In place of calculations or measurements, all entries below give a machine-learned model's estimate of what the named method would yield. Some random noise has been added.

Question: For an interstitial tantalum atom at the boundary between Si(100) and a film of a-Si$_{0.7}$Ge$_{0.3}$O$_2$ (remark: an idealized interface; a learned potential made the glass), what is the best-site segregation energy in estimated r2SCAN? Answer: -1.44 eV.
If you need the segregation energy for interstitial chlorine at an interface site in the Ti$_2$Pd$_3$ (relaxed from COD 1522188)/Si(100) stack (remark: an idealized interface), estimated r2SCAN gives about -1.79 eV.
For the segregation energy (best interface site versus semiconductor bulk, negative values favour pile-up) for Re (hcp) on Ge(110) with a single platinum interstitial at the interface (remark: an idealized interface), the estimated r2SCAN value is -2.9 eV.
Here the binding energy of the complex (isolated defects minus complex) for neutral pair from neutral constituents for interstitial C next to interstitial Na in diamond cubic Si (Fd-3m) is given by estimated HSE06 as 1.50 eV.
Note on a complex of interstitial Mn and a Hf substitutional on Ge in zinc-blende Si0.5Ge0.5 (an ordered alloy): association energy for neutral pair from neutral constituents (isolated defects minus complex) with estimated HSE06 is 1.41 eV.
